{"formula": "tetragonal Nd₂O₂Te(101)/orthorhombic BaCO₃(100) heterojunction", "xc": "ML-r²SCAN+rVV10 with HSE06 band edges", "remark": "4f levels left out", "VBO (Nd₂O₂Te − BaCO₃) [eV]": 3.1}